Learned estimates of DFT results for known or invented materials (not simulated directly):

1. NbBr2ClO4 (space group #113): ML-r2SCAN and r2SCAN+rVV10 static ε_r 12.4
2. BeAlMoO4 (space group #62): ML-r2SCAN+U, with HSE06's ε∞ static ε_r 9.3
3. STiO3 (space group P-1): ML-r2SCAN and HSE06 static ε_r 11.9
4. NdTiO3 (space group #62): ML-r2SCAN+U and HSE06 static ε_r 19.4
5. As2Te3 (space group #34): ML-r2SCANh static ε_r 34.6
6. C17H18N2OS (space group #2): ML-r2SCAN static ε_r 4.02
7. Bi2Sb2Se3S3 (space group #217): ML-r2SCAN and PBEsol+U static ε_r 58.3
8. Sr2InTaO6 (space group #12): ML-r2SCAN static ε_r 24.9
9. CdMgSn2P4 (space group #82): ML-r2SCAN static ε_r 11.8
10. SrF2 (space group #62): ML-r2SCAN static ε_r 8.9
11. Ba2Cu2NiF12 (space group #2): ML-r2SCAN+U and HSE06 static ε_r 9.1
12. MgHgZn2Te4 (space group #82): ML-r2SCAN and r2SCAN+rVV10 static ε_r 11.3
13. CeZr7O16 (space group #1): ML-r2SCAN static ε_r 24.8
14. NaCa3B2N7 (space group P21/c): ML-r2SCAN static ε_r 11.0
15. AlCuPdO4 (space group #3): ML-r2SCAN static ε_r 18.0
16. KHSi2O5 (space group Pnma): ML-r2SCAN static ε_r 5.50
17. Li2FeVO4 (space group #119): ML-r2SCAN+U and HSE06 static ε_r 25.4
18. Al27AsP26 (space group #216): ML-r2SCAN static ε_r 9.5
19. BeSc2Se4 (space group R3): ML-r2SCAN and r2SCAN+rVV10 static ε_r 16.1
20. AgNb2F12 (space group P-1): ML-r2SCAN static ε_r 6.51
21. La2SeO6 (space group #119): ML-r2SCAN+U and HSE06 static ε_r 12.7
22. Mg2Zn3SeS4 (space group #36): ML-r2SCAN and r2SCAN+rVV10 static ε_r 7.6
23. Na2LiGaP2 (space group Cmce): ML-r2SCAN static ε_r 13.4
24. Sr5CuSe6 (space group #12): ML-r2SCAN and r2SCAN+rVV10 static ε_r 17.5